Ti4SiS2 (space group I4/mcm); ML-r2SCAN; predicted band gap 0.0 eV
monolayer molybdenum disulfide contacted by zirconium silicon selenide; ML-r²SCAN+rVV10; unrelaxed work of separation 0.3 J/m²
La (space group P63/mmc), dilute Pt solute; ML-r2SCAN; heat of solution from its element -1.6 eV
a-Al2O3 covered by crystalline Hf3TaC4, interfacial oxygen 4.5 nm⁻²; ML-r2SCAN (remark: a learned potential made the glass); unrelaxed work of separation 2.8 J/m²
junction between potassium tantalate and Sr0.5Ba0.5GeO3, pseudomorphic on KTa0.75Nb0.25O3(001); an ML model of a dielectric-dependent hybrid + spin-orbit coupling (remark: this method failed a lab check); hole barrier from the first layer into the second -0.5 eV
Rb2Re3Se6 (space group C2/c); ML-r²SCAN+rVV10; shear modulus 18 GPa
Sn16CrO31 (space group P1), (1-10) face; ML-r2SCAN; surface energy 1.1 J/m²
LuAl3SiC4 (space group P3m1), (11-20) surface; an ML model of the study of adsorption in HSE06+D4 (starting from r²SCAN's structures); adsorption energy of H by HSE06+D4 -1.6 eV
amorphous Ca0.6Ta0.4O1.6 on 4H-SiC; ML-r²SCAN with hybrid band edges (remark: a learned potential made the glass; this method failed a lab check); electron barrier 0.2 eV
HfGe on BAs(001); ML-r2SCAN; interface energy 0.9 J/m²
CaRuBr6 (space group C2/c); ML-r²SCAN+rVV10; formation energy -1.0 eV per atom
Pb3BaSe4 (space group Cmmm); ML-r²SCAN+rVV10; bulk modulus 50 GPa